Estimated by a model fitted to DFT

## C2/m TaAs2(10-1) on top of Pm-3m MgAg(100)
surrogate r²SCAN+rVV10 results
ideal work of separation: 1.72 J m-2

## P6/mmm HfB2(10-11) on P4/nmm PaAs2(001)
surrogate r²SCAN+rVV10 results
ideal work of separation: 2.24 J m-2

## P6/mmm YCu5(10-10) on top of I-42d AgGaS2(110)
surrogate r²SCAN+rVV10 results
remark: this method failed a lab check: work of separation
ideal work of separation: 2.4 J m-2

## I4/mmm TaNi2(001) on top of P6222 NbSi2(0001)
surrogate r²SCAN+rVV10 results
ideal work of separation: 4.48 J m-2

## Fm-3m Cu(111) on top of Fm-3m CaF2(110)
surrogate r²SCAN+rVV10 results
remark: this method failed a lab check: work of separation
ideal work of separation: 0.47 J m-2

## YB-terminated YB2(11−21) (aluminium diboride type) with a Cr(110) overlayer
surrogate r²SCAN+rVV10 results
remark: this method has passed no lab check, and failed one on pairs that react
ideal work of separation: 4.05 J m-2

## P63/mmc Co(10-11) on R-3m PdCoO2(0001)
surrogate r²SCAN+rVV10 results
ideal work of separation: 4.66 J m-2

## I4/mcm Mo5Ge3(101) on top of F-43m GaSb(110)
surrogate r²SCAN+rVV10 results
remark: this method failed a lab check: work of separation
ideal work of separation: 1.94 J m-2

## R-3c Ni3C(01-12) on top of I4/mcm Mo5Si3(110)
surrogate r²SCAN+rVV10 results
ideal work of separation: 4.78 J m-2

## Pm-3m Ti3AlC(100) on top of I4/mmm TiGa3(001)
surrogate r²SCAN+rVV10 results
ideal work of separation: 3.38 J m-2

## Fm-3m TbAs(100) on top of Pa-3 PtP2(100)
surrogate r²SCAN+rVV10 results
remark: this method failed a lab check: work of separation
ideal work of separation: 1.66 J m-2

## P21/m ZrTe3(001) on top of P4/mmm MnPd(110)
surrogate r²SCAN+rVV10 results
ideal work of separation: 1.43 J m-2

## Cmcm ZrGe2(021) on Pnma Co2Si(101)
surrogate r²SCAN+rVV10 results
ideal work of separation: 3.4 J m-2

## Fm-3m Au(100) on P-3m1 PdTe2(0001)
surrogate r²SCAN+rVV10 results
ideal work of separation: 1.45 J m-2

## Sc2O3(110) (bixbyite type) with a CuPd(110) overlayer
surrogate r²SCAN+rVV10 results
remark: this method failed a lab check: a work of adhesion's change between two substrates
ideal work of separation: 1.21 J m-2

## Fm-3m Rh(100) on top of R-3m CuGaO2(01-12)
surrogate r²SCAN+rVV10 results
remark: this method failed a lab check: work of separation
ideal work of separation: 1.94 J m-2